## PbSn4O9 [C2]
ML-r2SCAN results
largest harvesting figure: 9.1 GPa

## K3SmP2S8 [P21]
ML-r2SCAN+rVV10 and r2SCAN results
largest harvesting figure: 0.3 GPa

## LiMg2SiSe4 [I-42m]
ML-r2SCAN results
largest harvesting figure: 1.0 GPa

## strontium magnesium aluminum nitride (SrMg2Al2N4) [Cm]
ML-r2SCAN results
largest harvesting figure: 3.5 GPa

## Ag2CdGeO4 [Pmn21]
ML-r2SCAN results
largest harvesting figure: 11.5 GPa

## lithium hexafluoroplatinate(IV) (Li2PtF6) [P321]
ML-r2SCAN results
largest harvesting figure: 0.2 GPa

## La2V2B4O11 [Pm]
ML-r2SCAN+U and HSE06 results
largest harvesting figure: 2.1 GPa

## potassium neodymium titanium oxide (KNdTi2O6) [Pmc21]
ML-r2SCAN results
largest harvesting figure: 26.1 GPa